1. trigonal Mg$_{11}$TeAs$_8$ (P$\bar{3}$m1): ML-HSE06 estimated band gap 0.63 eV